Machine-learning estimates, not calculations

ML-predicted r2SCAN+rVV10 run on film of hexagonal ZrNi3 (10-10) on hexagonal Ho (0001) finished: ideal work of separation = 3.82 J m⁻²
ML-predicted r2SCAN+rVV10 run on film of CaCu5-type ThIr5 (0001) on fcc Au (111) finished: ideal work of separation = 3.22 J m⁻²